Learned estimates of DFT results (not first-principles results):

| crystal | space group | system | functional | remark | result |
|---|---|---|---|---|---|
| β-(AlxGa1−x)2O3 (x = 0.125)–β-(InxGa1−x)2O3 (x = 0.25) heterointerface, strained to β-Al0.75In0.25GaO3 (010) | - | - | an ML model of a dielectric-dependent hybrid+SOC | this method failed a lab check | conduction band offset (β-In0.5Ga1.5O3 relative to β-Al0.25Ga1.75O3) -0.74 eV |
| GaTiN2 | R-3m | neutral Ga vacancy, Ga-rich | ML-r2SCAN | - | defect formation energy -0.73 eV |
| P-3c1 Mg4Ta2O9(0001) on R-3m CuAlO2(01-12) | - | - | ML-r2SCAN+rVV10 | this method failed a lab check | W_sep 0.85 J m⁻² |
| PtCoO2 (0001) [R-3m]/RbO (001) [Immm] interface | - | - | ML-r2SCAN+rVV10 | this method failed a lab check | W_sep 0.92 J m⁻² |
| β-(AlxGa1−x)2O3 (x = 0.125)–β-Al1.25In0.25Ga0.5O3 heterointerface, strained to β-AlGaO3 (010) | - | - | an ML model of a dielectric-dependent hybrid+SOC | this method failed a lab check | conduction band offset (β-Al1.25In0.25Ga0.5O3 relative to β-Al0.25Ga1.75O3) 0.48 eV |
| melt-quenched amorphous 52.4ZrO2·22Al2O3·25.6HfO2 | - | - | ML-r2SCAN+rVV10 | a learned potential made the glass | dens. 5.76 g/cc |
| melt-quenched amorphous 48.9BaO·40GeO2·11.1La2O3 | - | - | ML-r2SCAN | a learned potential made the glass | low-frequency dielectric constant 14.4 |
| ScTaO4 | Pbcn | interstitial Ta | ML-r2SCAN with HSE06 band edges | further charges may be stable | (0/-1) charge transition level above the VBM 4.54 eV |
| amorphous Sr61Se39 | - | - | ML-r2SCAN | a learned potential made the glass | low-frequency dielectric constant 14.4 |
| melt-quenched amorphous Hf0.48Zr0.27Al0.19Si0.06O1.248N0.438 | - | - | ML-r2SCAN+rVV10 | a learned potential made the glass | ΔEf -3.02 eV per atom |
| Sb2SSe2 | R-3m | - | ML-G0W0 with spin-orbit coupling | - | predicted energy band gap 0.39 eV |
| CaMg2AlCuPb3Se8 | R-3m | - | ML-r2SCAN+rVV10 | - | κL (avg., isotopically pure, 300 K, r2SCAN-BTE) 0.85 W/mK |